tetragonal Au2Ba4O in I-4, no. 82 by ML-r²SCAN => incompressibility 28.0 GPa